{"formula": "Zr2NbCo2", "sg": "P4/mbm", "xc": "ML-DFT-r2SCAN", "stiffness coefficient c13 [GPa]": 111}